Calculated results with some random noise added

According to approximate r2SCAN, the C–vacancy pair moving on the O sublattice in anatase TiO2 (q=0) has a migration barrier along [0 1 0] of 2.21 eV.
According to approximate r2SCAN, Sb interstitial migration in bixbyite Sc2O3 (q=+1) has a migration energy (E_m) for three-dimensional transport of 2.41 eV.
According to approximate r2SCAN, Zr interstitial migration in zinc blende GaSb (q=+1, unpaired electrons: 3) (remark: If the spin changes on the way, to 1 unpaired electrons, the barrier in r2SCAN could be as low as 1.47 eV) has a migration energy (E_m) for three-dimensional transport of 2.15 eV.
At the approximate r2SCAN level, K interstitial migration in wurtzite BeO (q=+1) shows a migration energy for two-dimensional diffusion in the (0 0 1) plane of 1.22 eV.
At the approximate r2SCAN level, In interstitial migration in wurtzite GaN (q=+1) (remark: In r2SCAN a form with the displaced host atom further from the guest, or the host further rearranged, lies up to 0.2 eV below the lowest compact form) shows a migration energy for two-dimensional diffusion in the (0 0 1) plane of 1.74 eV.
At the approximate r2SCAN level, B interstitial migration in fcc Au shows a migration energy (E_m) for three-dimensional transport of 0.35 eV.
According to approximate HSE06, the S–vacancy pair moving on the O sublattice in rutile GeO2 (q=+2) has a migration energy for two-dimensional diffusion in the (0 0 1) plane of 2.6 eV.
According to approximate HSE06, Mo interstitial migration in zinc blende BAs (q=0) (remark: In r2SCAN the search met a form with two or more host atoms on other elements' sites, 2.7 eV under the path's top) has a migration energy (E_m) for three-dimensional transport of 3.7 eV.
At the approximate r2SCAN level, the Re–vacancy pair moving on the Co sublattice in fluorite-type CoSi2 shows a migration energy (E_m) for three-dimensional transport of 2.77 eV.
At the approximate r2SCAN level, Ni interstitial migration in bulk 2H-WSe2 (q=0) shows a migration energy for two-dimensional diffusion in the (0 0 1) plane of 1.26 eV.
At the approximate r2SCAN level, Ti interstitial migration in zinc blende ZnTe (q=+2, unpaired electrons: 2) shows a migration energy (E_m) for three-dimensional transport of 0.97 eV.
At the approximate r2SCAN level, the Sn–vacancy pair moving on the Hf sublattice in monoclinic HfO2 (q=-4) shows a migration barrier along [0 0 1] of 2.64 eV.
According to approximate r2SCAN, the F–vacancy pair moving on the N sublattice in hexagonal BN (q=+3) (remark: r2SCAN's barrier changed by -0.39 eV from the smaller supercell to the larger, so it may not be converged in the cell's size; The guest and the vacancy have formal charges of one sign, so they may repel, and be kept together only by the definition; At the highest saddle the closed shell isn't the lowest electronic state) has a migration energy (E_m) for three-dimensional transport of 4.02 eV.
According to approximate HSE06, the Ge–vacancy pair moving on the C sublattice in diamond-cubic C (q=-2) has a migration energy (E_m) for three-dimensional transport of 8.73 eV.
At the approximate r2SCAN level, H interstitial migration in diamond-cubic Si (q=+1) shows a migration energy (E_m) for three-dimensional transport of 0.74 eV.
At the approximate r2SCAN level, B migration by the interstitial mechanism in TiN (Fm-3m) (rock-salt) shows a migration energy (E_m) for three-dimensional transport of 0.97 eV.